Machine-learning estimates, not calculations

| Formula | System | Method | Complex binding energy for Fermi energy at the conduction band edge (positive = bound) [eV] |
|---|---|---|---|
| CdTe (cadmium(II) telluride) | As_Te-Ge_Cd associate | ML-HSE06 hybrid DFT | 0.38 |